Approximate values: calculated results with some random noise added.

For the segregation energy per defect for the Σ13(510) boundary of Mo with S occupying interstitial position 1, the approximate LDA (VASP, on a learned potential's structure) value is about -2.52 eV.
The approximate DFT (r2SCAN) unrelaxed work of separation for crystalline Tc on amorphous HfO2 (remark: a learned potential made the glass) is 1.93 J/m².
For P4/nmm Bi2OS2(001) on F-43m AlSb(100), the conduction offset (film less substrate) expected from approximate r²SCAN+rVV10 with HSE06 band edges is about -1.4 eV.
Modelling the W–Cd2SeTe(110) interface (remark: this method failed a lab check: a barrier's change between two contacts on one III–V crystal; this method failed a lab check: a barrier's change between two nitrides or other such compounds on Si or Ge) with approximate r²SCAN with HSE06 band edges, one finds that the hole barrier is about 1.59 eV.
Note on substitutional C on the Ge site at the GaAs/Ge(110) interface (1.46×10¹⁴ atoms/cm²): segregation energy (from the interior of Ge) with approximate DFT (r2SCAN) is -0.17 eV.
The value we adopt for the approximate r²SCAN (VASP, relaxed, spin orbit: False) segregation energy from the bulk of the In-doped a-Ti0.33Si0.67/Si contact (sample 4, dopant on Si site 1 in plane 2, with 4 Si neighbors) is -0.47 eV.
Note that the approximate r²SCAN+rVV10 with HSE06 band edges electron barrier for Ni3Sn4(001) deposited on KH(100) (remark: this method failed a lab check: a barrier's change between two metals on one substrate) is 1.9 eV.
Within the approximate hybrid DFT (HSE06) approximation, the binding energy (positive if they attract) (Zr_Si(0) + F_i(+1) → Zr_Si–F_i(+1)) for Zr on Si's site next to interstitial F in α-quartz SiO2 (P3221) (remark: Zr_Si–F_i(+1) can rearrange into a lower defect; Zr_Si–F_i can rearrange into a lower defect; the host may rearrange around Zr_Si–F_i(+1); F_i(+1) can rearrange into a lower defect; F_i can rearrange into a lower defect) takes the value about 0.57 eV.
Here the hole barrier for the LaC2–GaN(000-1) interface (remark: this method failed its lab check) is given by approximate r²SCAN with HSE06 band edges as 3.37 eV.
Method: approximate r²SCAN+rVV10; property: unrelaxed work of separation; structure: monolayer α-In2Se3 (octahedral In down) on TiTe2; value: about 0.5 J/m².
For the junction between In0.3125Al0.6875As0.875Sb0.125 and In0.5Ga0.5P0.75Sb0.25, coherently strained to (001)-oriented InP, we find the approximate HSE06 with spin–orbit coupling electron barrier from the first layer into the second to be -0.24 eV.
